Machine-learning estimates for known or invented materials

Within ML-r²SCAN, rhombohedral Ag3PdF7 (space group R3m, No. 160) is found to have a mh* of 7.7 m₀.

RbNd2LiS4 (space group Cmcm) was studied in ML-r2SCAN+rVV10, without spin-orbit coupling, averaged at 300 K, over all directions, where its mean hole effective mass mh* equals 1.46 m₀.